These calculated values have been blurred a little, so none is exact.

With exchange and correlation described by approximate HSE06 hybrid DFT, the impurity segregation energy (interface minus bulk Si₀.₅Ge₀.₅) for nitrogen occupying Ge or Si lattice sites at the interface of Si₀.₅Ge₀.₅ on (110)-oriented silicon (1.19×10¹⁴ atoms/cm²) (remark: another sort of site lies lower; the alloy is an ordered stand-in) is 0.0 eV.
The entry for Te substituting for As or P at the In₀.₅Ga₀.₅P/GaAs(001) interface (1.56×10¹⁴ atoms/cm²) records the approximate HSE06 hybrid DFT impurity segregation energy (interface minus bulk GaAs) as about -0.02 eV.
For Mn in place of Al or Ga at the interface of Al0.25Ga0.75N on GaN(0001) (2.85×10¹⁴ per cm²), we find the approximate r2SCAN meta-GGA impurity segregation energy (interface minus bulk GaN) to be about -0.1 eV.
In this work, the E(impurity at interface) − E(impurity in bulk Ge) for an interfacial Bi_Ge or Bi_Si defect in the Ge/Si(110) heterostructure (0.8×10¹⁴ atoms/cm²) at the approximate r2SCAN meta-GGA level is about -0.05 eV.
For F_i at the In₀.₅Al₀.₅As/In₀.₅Ga₀.₅As(001) heterointerface (0.72×10¹⁴ atoms/cm²), we find the approximate r2SCAN meta-GGA impurity segregation energy (interface minus bulk In₀.₅Ga₀.₅As) to be about -0.62 eV.
Approximate HSE06 hybrid DFT predicts the E(impurity at interface) − E(impurity in bulk Ge) for In in place of Ge at the interface of GaAs on Ge(001) (1.55×10¹⁴ per cm²) to be -0.7 eV.
For substitutional B on the Ge site at the GaAs/Ge(001) interface (1.55×10¹⁴ atoms/cm²), we find the approximate HSE06 hybrid DFT E(impurity at interface) − E(impurity in bulk Ge) to be about 0.00 eV.
What does approximate r2SCAN meta-GGA give for the E(impurity at interface) − E(impurity in bulk Ge) of an interfacial Sb_Ge or Sb_Si defect in the Ge/Si(110) heterostructure (1.59×10¹⁴ atoms/cm²)? -0.06 eV.
This section concerns an interfacial Te_Ge or Te_Si defect in the Ge/Si(001) heterostructure (0.84×10¹⁴ atoms/cm²), whose E(impurity at interface) − E(impurity in bulk Si) in approximate r2SCAN meta-GGA is about 0.0 eV.
The entry for aluminum occupying Ge or Si lattice sites at the interface of Si₀.₅Ge₀.₅ on (110)-oriented silicon (0.6×10¹⁴ atoms/cm²) (remark: the alloy is an ordered stand-in) records the approximate r2SCAN meta-GGA E(impurity at interface) − E(impurity in bulk Si) as -0.3 eV.
Note on carbon occupying Ge or Si lattice sites at the interface of Si₀.₇₅Ge₀.₂₅ on (110)-oriented silicon (1.19×10¹⁴ atoms/cm²) (remark: the alloy is an ordered stand-in): impurity segregation energy (interface minus bulk Si₀.₇₅Ge₀.₂₅) with approximate r2SCAN meta-GGA is about 0.0 eV.
Approximate r2SCAN meta-GGA | Ge substituting for Ga or In at the In₀.₅Ga₀.₅P/GaAs(001) interface (1.56×10¹⁴ atoms/cm²) | impurity segregation energy (interface minus bulk In₀.₅Ga₀.₅P) | about -0.1 eV
For Zn replacing Al, Ga or In at the interface of In₀.₅Al₀.₅As grown on (001) In₀.₅Ga₀.₅As (0.72×10¹⁴ atoms/cm²), the impurity segregation energy (interface minus bulk In₀.₅Ga₀.₅As) expected from approximate r2SCAN meta-GGA is about 0.0 eV.
Entry for substitutional C on the N site at the In₀.₂₅Ga₀.₇₅N/GaN(0001) interface (2.85×10¹⁴ atoms/cm²): approximate HSE06 hybrid DFT impurity segregation energy (interface minus bulk In₀.₂₅Ga₀.₇₅N) = about 0.00 eV.
Result for Te in place of As at the interface of AlAs on GaAs(001) (0.78×10¹⁴ per cm²), approximate r2SCAN meta-GGA level, impurity segregation energy (interface minus bulk AlAs): -0.09 eV.
Note that the approximate r2SCAN meta-GGA E(impurity at interface) − E(impurity in bulk Ge) for an interfacial Mg_Ge or Mg_Si defect in the Ge/Si(110) heterostructure (0.8×10¹⁴ atoms/cm²) is 0.0 eV.
In approximate r2SCAN meta-GGA, the impurity segregation energy (interface minus bulk Al₀.₂₅Ga₀.₇₅N) associated with substitutional S on the N site at the Al₀.₂₅Ga₀.₇₅N/GaN(0001) interface (2.85×10¹⁴ atoms/cm²) is -0.11 eV.
